Properties predicted by machine learning (not calculations).

[ML-HSE06] amorphous Si29Te21S50 (remark: a learned potential made the glass): predicted energy gap excluding band tails = 2.65 eV
[ML-r2SCAN+rVV10 with HSE06 band edges] InSe (C2/m), P on Se's site, in the growth that favours it most (remark: further charges may be stable): defect formation energy at mid-gap = 0.83 eV
[ML-r²SCAN] Sr2YSnPoSbO7 (C2/c): predicted E_g = 1.45 eV
[ML-r2SCAN+rVV10 with HSE06 band edges] P42/ncm AuBr(001) on R3m GeTe(11-20): VBM of AuBr relative to GeTe = -1.07 eV
[ML-r2SCAN with HSE06 band edges] NiBi2/6H-SiC(0001) stack (remark: this method failed a lab check): electron barrier height = 1.11 eV
[ML-r2SCAN+rVV10] cubic Ca(111) grown on hexagonal PbI2(0001) [4H polytype] (remark: this method failed a lab check): work of separation per unit area = 1.13 J m⁻²
[ML-HSE06] Cs6PaFe3Ge2O13 (P-1): ion-clamped dielectric constant = 3.25
[ML-r2SCAN+rVV10] C4H7O2N (P21): predicted E_g = 5.29 eV